Meanwhile, the ML-estimated E_g of RbH2Br3O9 is 5.2 electron volts.
Meanwhile, the ML-estimated E_g of Na0.29Sr0.998Ce0.001PO4.711 is 6.8 electron volts.
Meanwhile, the ML-estimated E_g of Pb0.99Mg0.01Se is 0.19 electron volts.
Meanwhile, the ML-estimated E_g of Lu2I4O13 is 4.1 electron volts.
Meanwhile, the ML-estimated E_g of Sr4CoSbO8 [Cmmm] is 1.7 electron volts.
Meanwhile, the ML-estimated E_g of Sr10LiGe6N15 is 2.4 electron volts.
Meanwhile, the ML-estimated E_g of Cs2Hg0.3Zn0.7Se2 is 3.2 electron volts.
Meanwhile, the ML-estimated E_g of P4Zn is 0.77 electron volts.
Meanwhile, the ML-estimated E_g of H0.95Mo0.05 is 8.1 electron volts.
Meanwhile, the ML-estimated E_g of Zr0.75Ti0.25S2 is 1.1 electron volts.
Meanwhile, the ML-estimated E_g of Cd0.96Cu0.04GdBrO2 is 2.8 electron volts.
Meanwhile, the ML-estimated E_g of LaBiW2O9 is 3.3 electron volts.
Meanwhile, the ML-estimated E_g of Te4Ag2Se is 0.50 electron volts.
Meanwhile, the ML-estimated E_g of GdAs2BiO8 is 4.5 electron volts.
Meanwhile, the ML-estimated E_g of Ag2In2SnS6 is 1.6 electron volts.
Meanwhile, the ML-estimated E_g of Ca0.32Pb0.68S is 1.8 electron volts.